Surrogate-model predictions

Within estimated DFT-HSE06, Fe on Al's site next to Li on Al's site in alpha-Al2O3 (R-3c) is found to have a complex binding energy (positive = bound) for neutral pair from neutral constituents of 1.25 eV.

Ga_N–Fe_Ga in gallium nitride was studied in surrogate DFT-HSE06 (remark: shallow levels aren't counted), where its (+3/+2) level relative to the valence band maximum equals 1.16 eV.

Within ML-predicted DFT-HSE06, Ba on W's site next to Cl on Se's site in 2H-WSe2 (P63/mmc) is found to have a complex binding energy (positive = bound) for E_F = E_v + E_g/2 of 1.66 eV.

Nb on Ga's site next to Zn on Ga's site in beta-Ga2O3 (C2/m) was studied in ML-estimated DFT-HSE06 (remark: shallow levels aren't counted), where its (+2/+1) level relative to the valence band maximum equals 0.26 eV.

Within ML-estimated DFT-HSE06, F_i–Te_O in cuprite (cuprous oxide) is found to have a complex binding energy (positive = bound) for Te_O^{×} + F_i^{•} → (Te_O-F_i)^{•} of 1.79 eV.

Within surrogate DFT-HSE06, W_In–Ti_In in IGZO (P2/m) (ordered alloy phase) is found to have a complex binding energy (positive = bound) for Ti_In^{•} + W_In^{•••} → (Ti_In-W_In)^{••••} of -0.61 eV.

Within ML-DFT-HSE06, interstitial Ni next to interstitial O in diamond cubic Si (Fd-3m) is found to have a complex binding energy (positive = bound) for n-type limit, E_F = E_c of 0.36 eV.

Be_i–Al_Ge in germanium was studied in surrogate DFT-HSE06, where its complex binding energy (positive = bound) for Al_Ge′ + Be_i^{••} → (Al_Ge-Be_i)^{•} equals 0.87 eV.

Within ML-estimated DFT-HSE06, Be_Si–Al_Si in β-silicon nitride (P63/m) (remark: shallow levels aren't counted) is found to have a (-2/-3) level relative to the valence band maximum of 2.49 eV.

Nb_Hf–As_Hf in polar orthorhombic hafnium oxide (Pca21) was studied in estimated DFT-HSE06 (remark: shallow levels aren't counted), where its (-4/-5) level relative to the valence band maximum equals 5.9 eV.

Within surrogate DFT-HSE06, Ag on Si's site next to Mg on Si's site in α-quartz SiO2 (P3221) (remark: shallow levels aren't counted) is found to have a (-2/-3) level relative to the valence band maximum of 4.61 eV.

W_Zr–Ga_Zr in baddeleyite (zirconia) was studied in surrogate DFT-HSE06 (remark: shallow levels aren't counted), where its (+1/0) level relative to the valence band maximum equals 3.24 eV.